## Nb3Ta4 in #148
ML-r2SCAN results
Poisson's ratio: 0.381

## Cs2Mo3IrAuN5 in #194
ML-r2SCAN results
Poisson's ratio: 0.315

## AuRu5Al6 in #166
ML-r2SCAN results
Poisson's ratio: 0.266

## Ca2Sn in #129
ML-r2SCAN results
Poisson's ratio: 0.221

## CaInSr2Sn2 in #164
ML-r2SCAN results
Poisson's ratio: 0.249

## NdGeSn in #189
ML-r2SCAN results
Poisson's ratio: 0.313

## Y5NiSn4 in P4/mmm
ML-r2SCAN results
Poisson's ratio: 0.300

## SrAg4Al6 in #187
ML-r2SCAN results
Poisson's ratio: 0.333